Estimates from a network trained on simulations for known or invented materials (not first-principles results)

Compound	Symmetry	Case	Method	Remark	Result
Im-3m Mo(111) on R-3m Sb2Te3(0001)	-	-	ML-r²SCAN+rVV10 with HSE06 band edges	this method failed a lab check	electron barrier -0.14 eV
Re4Ca3SrRa8O24	#9	-	ML-DFT-HSE06	-	estimated band gap 1.06 eV
film of RbDyO2(0001) (R-3m) on SrCaGe(100) (Pnma)	-	-	ML-r²SCAN+rVV10 with HSE06 band edges	4f levels left out	valence offset (film less substrate) -2.30 eV
HfO2(010) (Pbca) covered by MnO(100) (Fm-3m)	-	-	ML-r²SCAN+rVV10	this method failed a lab check	work of separation 2.15 J/m²
1L-PdSe2 contacted by Cu(100)	-	-	ML-r²SCAN+rVV10	-	unrelaxed work of separation 2.01 J/m²
W with Ta in solid solution (600 K)	-	-	ML-DFT-r2SCAN	-	free energy of segregation to grain boundaries -0.22 eV
Ca2CdO4	#141	-	ML-r²SCAN+U	-	bulk modulus 101 GPa
amorphous Co42Lu31Zr27 oxide	-	-	ML-DFT-r2SCAN	a learned potential made the glass	static dielectric constant 17.6
interface between ScCu2Ga and c-BN(001)	-	-	ML-DFT-r2SCAN	-	interface energy 3.06 J/m²
C5H4O2N2	#11	neutral vacancy on the O sublattice, μ_O at the O-rich limit	ML-DFT-r2SCAN	-	formation energy 2.74 eV
V2Ag4O7	#5	(10-1) slab	ML-r²SCAN+rVV10	-	surface energy 0.64 J/m²
Bi3Ga26F21	#10	-	ML-DFT-r2SCAN	-	formation energy -1.66 eV per atom